Estimates for ideal, clean interfaces

a film of Ca3SnO(100) on barium nickelate (11-20) was studied in ML-r2SCAN+rVV10, where its work of separation per unit area equals 1.68 J/m2. a film of titanium carbide (100) on potassium(110) was studied in ML-r2SCAN+rVV10, where its work of separation per unit area equals 0.79 J/m2. a film of BaO2H2(001) on SrZnF4(112) was studied in ML-r2SCAN+rVV10, where its work of separation per unit area equals 0.99 J/m2. the interface between nickel(001) and indium oxide (11−20) (corundum structure) was studied in ML-r2SCAN+rVV10 (remark: this method failed a lab check: a work of adhesion's change between two substrates), where its interface separation energy equals 2.09 J/m2. the interface between lanthanum(001) and hafnium disilicide (111) (C49 structure) was studied in ML-r2SCAN+rVV10 (remark: this method has passed no lab check, and failed one on pairs that react), where its interface separation energy equals 2.91 J/m2. a film of ZrRh3(110) on Pt3Si(11-1) was studied in ML-r2SCAN+rVV10, where its work of separation per unit area equals 4.01 J/m2. Li(110) on PbWO4(001) (scheelite structure) was studied in ML-r2SCAN+rVV10 (remark: this method failed a lab check: a work of adhesion's change between two substrates), where its interface separation energy equals 1.47 J/m2. I4/mcm Mo5Si3(100) on P63/mmc Os(0001) was studied in ML-r2SCAN+rVV10, where its work of separation per unit area equals 4.93 J/m2. Within ML-r2SCAN+rVV10, a film of ZrNi3(0001) on cuprous oxide (111) (remark: this method failed a lab check: work of separation) is found to have a work of separation per unit area of 2.67 J/m2. Fm-3m Au(100) on P4/nmm BaHI(001) was studied in ML-r2SCAN+rVV10 (remark: this method failed a lab check: work of separation), where its work of separation per unit area equals 0.54 J/m2. a film of NbIr(100) on barium hydride (100) was studied in ML-r2SCAN+rVV10 (remark: this method failed a lab check: work of separation), where its work of separation per unit area equals 2.51 J/m2. a film of cubic lead titanate (110) on antimony trisulfide (100) was studied in ML-r2SCAN+rVV10, where its work of separation per unit area equals 0.64 J/m2. Within ML-r2SCAN+rVV10, a film of iron platinum (101) on silver subfluoride (10-10) is found to have a work of separation per unit area of 1.75 J/m2. P21/c LaVO4(001) on P-6m2 GaSe(0001) was studied in ML-r2SCAN+rVV10, where its work of separation per unit area equals 0.27 J/m2. the interface between CuAu(101) and TiO2-terminated strontium titanate (001) (cubic perovskite structure) was studied in ML-r2SCAN+rVV10 (remark: this method failed a lab check: a work of adhesion's change between two substrates), where its interface separation energy equals 1.09 J/m2. Within ML-r2SCAN+rVV10, a film of Zr5Al3C(10-10) on molybdenum diselenide (0001) (remark: this method failed a lab check: work of separation) is found to have a work of separation per unit area of 0.92 J/m2. a film of Nb3Au(110) on Ru7B3(11-20) was studied in ML-r2SCAN+rVV10, where its work of separation per unit area equals 5.4 J/m2. a film of magnesium iodide (01-11) on lithium chloride (100) was studied in ML-r2SCAN+rVV10, where its work of separation per unit area equals 0.22 J/m2. Within ML-r2SCAN+rVV10, a film of zirconium triselenide (001) on strontium titanate (100) is found to have a work of separation per unit area of 0.46 J/m2. Within ML-r2SCAN+rVV10, a film of La10Si8O3(10-10) on zirconium monotelluride (10-11) is found to have a work of separation per unit area of 1.78 J/m2. a film of tantalum disulfide (0001) on Ca3VN3(010) was studied in ML-r2SCAN+rVV10 (remark: this method failed a lab check: work of separation), where its work of separation per unit area equals 1.51 J/m2. Within ML-r2SCAN+rVV10, a film of silver gallium sulfide (110) on magnesium germanium phosphide (110) is found to have a work of separation per unit area of 1.43 J/m2. Within ML-r2SCAN+rVV10, a film of ruthenium(0001) on iron(100) is found to have a work of separation per unit area of 4.75 J/m2. Within ML-r2SCAN+rVV10, a film of tungsten ditelluride (001) on palladium monogermanide (111) is found to have a work of separation per unit area of 1.13 J/m2.